ML-r2SCAN+U shifted to the HSE06 gap predicts that F6 Ga1 Hg1 (P-1, #2) has a predicted offset of the absorption onset above the band gap of 0.039 eV. ML-r2SCAN shifted to the HSE06 gap predicts that K1 Ni2 S3 (R-3m, #166) has a predicted offset of the absorption onset above the band gap of 0.054 eV. ML-r2SCAN shifted to the HSE06 gap gives Cs1 F6 Na1 Ti1 (Pbcn, #60) a predicted offset of the absorption onset above the band gap of 0.039 eV. ML-r2SCAN shifted to the HSE06 gap gives atacamite Cu₂(OH)₃Cl a predicted offset of the absorption onset above the band gap of 0.098 eV. ML-r2SCAN shifted to the HSE06 gap with spin–orbit coupling predicts that Cl6 In1 La1 V1 (P-31c, #163) has a predicted offset of the absorption onset above the band gap of 0.061 eV. ML-r2SCAN shifted to the HSE06 gap predicts that NiN2O6 (C2/c) has a predicted offset of the absorption onset above the band gap of 0.133 eV. ML-r2SCAN+rVV10 shifted to the HSE06 gap gives C₁₈H₁₆Br₂Si₂O₁₀ (P-1, #2) a predicted offset of the absorption onset above the band gap of 0.062 eV. ML-r2SCAN+rVV10 shifted to the HSE06 gap gives Br1 Cl2 Rb1 Sr1 (P4/mbm, #127) a predicted offset of the absorption onset above the band gap of 0.147 eV. ML-r2SCAN+rVV10 shifted to the HSE06 gap predicts that Ca5ZnTeSe5 (Pna21) has a predicted offset of the absorption onset above the band gap of 0.387 eV. ML-r2SCAN shifted to the HSE06 gap predicts that Ca2 La1 N4 V1 (I4mm, #107) has a predicted offset of the absorption onset above the band gap of 0.251 eV. ML-r2SCAN shifted to the HSE06 gap predicts that Ca1 La1 Mg1 O6 Sb1 (Pc, #7) has a predicted offset of the absorption onset above the band gap of 0.299 eV. ML-r2SCAN+rVV10 shifted to the HSE06 gap gives C₅H₁₅NO₇P₂ (P-1, #2) a predicted offset of the absorption onset above the band gap of 0.359 eV. ML-r2SCAN shifted to the HSE06 gap with spin–orbit coupling predicts that Bi2 Cl7 Li1 (P-1, #2) has a predicted offset of the absorption onset above the band gap of 0.085 eV. ML-r2SCAN shifted to the HSE06 gap predicts that Au2 Ba1 F8 (I-4, #82) has a predicted offset of the absorption onset above the band gap of 0.069 eV. ML-r2SCAN+rVV10 shifted to the HSE06 gap gives Cd1 Sn1 Te10 Zn8 (P3m1, #156) a predicted offset of the absorption onset above the band gap of 0.484 eV. ML-r2SCAN+rVV10 shifted to the HSE06 gap gives Cs2 Sn1 Te4 (P-1, #2) a predicted offset of the absorption onset above the band gap of 0.123 eV.